Surrogate-model predictions

{"formula": "Cmcm LaRh(010) on R-3m RbHoSe2(11-20)", "xc": "estimated r²SCAN+rVV10", "remark": "this method failed a lab check: work of separation", "ideal work of separation [J/m²]": 1.01}
{"formula": "I4/mcm Ta2Ni(110) on R-3 BiI3(0001)", "xc": "estimated r²SCAN+rVV10", "remark": "this method failed a lab check: work of separation", "ideal work of separation [J/m²]": 1.54}
{"formula": "Nb₄AlC₃(0001) (P6₃/mmc) deposited on BaPbO₃(110) (Imma)", "xc": "estimated r²SCAN+rVV10", "remark": "this method failed a lab check: work of separation", "ideal work of separation [J/m²]": 4.21}
{"formula": "MgB₄(101) (Pnma) deposited on BaAgP(10-10) (P6₃/mmc)", "xc": "estimated r²SCAN+rVV10", "ideal work of separation [J/m²]": 1.27}
{"formula": "P6/mmm NbB2(0001) on Im-3m Mo(110)", "xc": "estimated r²SCAN+rVV10", "ideal work of separation [J/m²]": 5.47}
{"formula": "TmAu(111) (Pm-3m) deposited on SnNb₂O₆(001) (C2/c)", "xc": "estimated r²SCAN+rVV10", "remark": "this method failed a lab check: work of separation", "ideal work of separation [J/m²]": 2.48}
{"formula": "I4/mmm WSi2(001) on Fd-3m YRh2(100)", "xc": "estimated r²SCAN+rVV10", "ideal work of separation [J/m²]": 4.33}
{"formula": "Cu₂GeTe₃(010) (Imm2) deposited on FeB(110) (Pnma)", "xc": "estimated r²SCAN+rVV10", "ideal work of separation [J/m²]": 1.29}
{"formula": "BaS₃(100) (P-42₁m) deposited on GeS(100) (Pnma)", "xc": "estimated r²SCAN+rVV10", "ideal work of separation [J/m²]": 0.32}
{"formula": "Fd-3m SrPd2(110) on P-6m2 WC(10-11)", "xc": "estimated r²SCAN+rVV10", "ideal work of separation [J/m²]": 3.39}
{"formula": "ZrSi(010) (Cmcm) deposited on Ti₃B₄(001) (Immm)", "xc": "estimated r²SCAN+rVV10", "ideal work of separation [J/m²]": 2.96}
{"formula": "K(100) (Im-3m) deposited on Na(100) (Im-3m)", "xc": "estimated r²SCAN+rVV10", "ideal work of separation [J/m²]": 0.28}
{"formula": "Ni₂B(110) (I4/mcm) deposited on Ta₂N(11-2-1) (P-31m)", "xc": "estimated r²SCAN+rVV10", "ideal work of separation [J/m²]": 4.27}
{"formula": "AuSn(10-10) (P6₃/mmc) deposited on Ta₂GaC(0001) (P6₃/mmc)", "xc": "estimated r²SCAN+rVV10", "ideal work of separation [J/m²]": 3.18}
{"formula": "TiRu(100) (Pm-3m) deposited on V₆C₅(0001) (P3₁12)", "xc": "estimated r²SCAN+rVV10", "ideal work of separation [J/m²]": 5.61}
{"formula": "Hf(10-11) (P6₃/mmc) deposited on TaS₂(0001) (P6₃/mmc)", "xc": "estimated r²SCAN+rVV10", "ideal work of separation [J/m²]": 3.8}
{"formula": "Zr₃AlN(001) (Cmcm) deposited on YCu₅(0001) (P6/mmm)", "xc": "estimated r²SCAN+rVV10", "ideal work of separation [J/m²]": 3.05}
{"formula": "Pmc21 AlInN2(100) [wurtzite (11-20)] on Pnnm FeAs2(010)", "xc": "estimated r²SCAN+rVV10", "ideal work of separation [J/m²]": 1.56}
{"formula": "SrAg₅(0001) (P6/mmm) deposited on YCo₅(10-10) (P6/mmm)", "xc": "estimated r²SCAN+rVV10", "ideal work of separation [J/m²]": 2.77}
{"formula": "BaSnO₃(110) (Pm-3m) deposited on As₂S₃(010) (P2₁/c)", "xc": "estimated r²SCAN+rVV10", "ideal work of separation [J/m²]": 0.7}
{"formula": "SnSe(100) (Pnma) deposited on Ar(110) (Fm-3m)", "xc": "estimated r²SCAN+rVV10", "ideal work of separation [J/m²]": 0.15}
{"formula": "B(01-12) (R-3m) deposited on AlGaN₂(010) (Pmc2₁) [wurtzite (10-10)]", "xc": "estimated r²SCAN+rVV10", "ideal work of separation [J/m²]": 2.9}
{"formula": "P21/m HfSe3(10-1) on Fm-3m K2S(110)", "xc": "estimated r²SCAN+rVV10", "ideal work of separation [J/m²]": 0.59}
{"formula": "Sr₂NBr(10-14) (R-3m) deposited on InS(010) (Pnnm)", "xc": "estimated r²SCAN+rVV10", "ideal work of separation [J/m²]": 1.08}